Properties predicted by machine learning for known or invented materials (not simulated directly):

Compound & Symmetry & System & Theory & Remark & Result \\
\hline
Cs3Sc6HI8Cl3 & P-62m, hexagonal & - & ML-HSE & - & predicted Eg 0.04 eV \\
amorphous As57Y43 oxide & - & - & ML-HSE & a learned potential made the glass & predicted band gap Eg including band-tail states 4.81 eV \\
Cu3Sn2 & R-3m, rhombohedral & (01-18) surface & ML-r²SCAN & - & specific surface energy 0.85 J/m² \\
TiVB3 & Cmcm, orthorhombic & (1 0 1) surface & ML-r²SCAN & - & specific surface energy 3.40 J/m² \\
a-Al2O3 with a largely disordered AgPt metal gate & - & - & ML-r²SCAN & a learned potential made the glass; this method failed a lab check & effective workfunction Φ_eff 4.85 eV \\
Ba2CaTaO6 & C2/m, monoclinic & neutral O vacancy (V_O), oxygen-rich environment & ML-r²SCAN & - & E_f -0.18 eV \\
N-terminated diamond(100) covered by ScNiGa2 & - & - & ML-r²SCAN & - & interface energy E_int 2.10 J/m² \\
TiNiSi-type YPdAl & - & neutral Al vacancy (V_Al), aluminum-rich environment & ML-r²SCAN & - & E_f 2.07 eV \\
amorphous Sr0.8Si0.2O1.2 on Ga2AsP & - & - & ML-r²SCAN with hybrid band edges & a learned potential made the glass; this method failed a lab check & conduction band discontinuity (Sr0.8Si0.2O1.2 relative to Ga2AsP) 1.30 eV \\
InAlAs2(110) covered by Er5Si3 & - & - & ML-r²SCAN & - & interface energy E_int -0.66 J/m² \\
CsRbAu2ZrTe4 & P2, monoclinic & - & ML-r²SCAN & - & shear modulus of elasticity 8.5 GPa \\
Ti4Co3O & Cmmm & (511) surface & ML-r²SCAN & - & work function 3.91 eV \\
Ba2Sb2O7 & Imma, orthorhombic & - & ML-HSE06 with spin-orbit coupling where it matters, over all directions & - & effective mass of electrons 0.33 m_e \\
ZrPt7Au2 & I4/mmm, tetragonal & - & ML-r²SCAN & - & ΔHf -0.42 eV/atom \\
LuOF (lutetium oxyfluoride) & R-3m, rhombohedral & interstitial H (H_i), growth conditions most conducive to defect formation & ML-r²SCAN with HSE06 band edges & further charges may be stable & defect formation energy at mid-gap 1.67 eV \\
Ba3Sr2Bi & Cmmm, orthorhombic & - & ML-r²SCAN & - & predicted Eg 0.00 eV \\
ZnMg8Cu4 & I4/mmm, tetragonal & (3 0 1) surface & ML-r²SCAN & - & specific surface energy 1.01 J/m² \\
LuRuO4 & P-43n, cubic & - & ML-r²SCAN & - & predicted Eg 0.59 eV \\
Al2O3 (alumina) & C2/m, monoclinic & Ti dopant on an Al site (Ti_Al) & ML-PBE0 & further charges may be stable & trap level Et − Ev (+/0) 3.61 eV \\
KNaWF6 & P-31c, trigonal & - & ML-r²SCAN+U & - & ΔHf -2.93 eV/atom \\
ordered Cd0.5Zn0.5O & Pna21, orthorhombic & N dopant on an O site (N_O) & ML-HSE & further charges may be stable & trap level Et − Ev (0/-) 1.40 eV \\
Ti5Se4(100) contact on AgGaSe2(110) & - & - & ML-r²SCAN+rVV10 with HSE06 band edges & this method failed a lab check & ΦBn 0.11 eV \\
trigonal Pr2O3(01-11)/FeP2(010) heterostructure & - & - & ML-r²SCAN+rVV10 with HSE06 band edges & 4f levels left out & barrier height for holes going from Pr2O3 to FeP2 -1.69 eV \\
NaY8Mn2AuSe16 & Fd-3m, cubic & - & ML-r²SCAN & - & ε∞ (r2SCAN) 7.24 \\
non-crystalline ZnO–Al2O3 (82.4 mol% ZnO, 17.6 mol% Al2O3) & - & - & ML-r²SCAN+rVV10 & a learned potential made the glass & density 4.65 g/cm^3 \\
Pm2Fe13B4Ir3Rh2 & Cmcm, orthorhombic & - & ML-r²SCAN & 4f levels left out & predicted Eg 0.00 eV \\
LaMnPN & P4/nmm, tetragonal & - & ML-r²SCAN & - & shear modulus of elasticity 66 GPa \\
Rb5ZnGeBr3 & P21/m, monoclinic & - & ML-HSE & - & predicted Eg 0.80 eV \\
a-SiO2 with a Sc3Ti metal gate & - & - & ML-r²SCAN & a learned potential made the glass & unrelaxed work of separation 3.95 J/m² \\
Rh5Ni3 & Cmmm & (201) surface & ML-RPBE & - & oxygen adsorption energy calculated with the RPBE functional 0.37 eV \\
Sc2NbN3 & P-3m1 & neutral Nb vacancy, Nb-rich & ML-r²SCAN & - & E_f 2.23 eV \\
SrCN2 & Pnnm & - & ML-r²SCANh & - & static dielectric constant κ 7.2 \\